Estimated by a model fitted to DFT

{"formula": "α-SnO", "sg": "P4/nmm", "case": "nearest-neighbour pair of Al substituting for Sn and substitutional Mg on the Sn site", "xc": "estimated HSE06", "remark": "shallow levels aren't counted", "transition level above valence band (+1/-1) [eV]": 0.19}
{"formula": "zinc-blende SiC", "case": "interstitial Cu next to interstitial H", "xc": "ML-estimated HSE06", "binding energy of the complex formed via Cu_i(+1) + H_i(+1) → Cu_i–H_i(+2) [eV]": -0.13}
{"formula": "Si3N4", "sg": "P63/m", "case": "interstitial S in the +2 charge state, β-phase", "xc": "surrogate HSE06", "rate-limiting migration barrier [eV]": 0.67}
{"formula": "o-HfO2", "sg": "Pca21", "case": "Na_i interstitial beside a Ta_Hf substitution", "xc": "ML-estimated HSE06", "binding energy for E_F pinned at the conduction band's bottom [eV]": 0.64}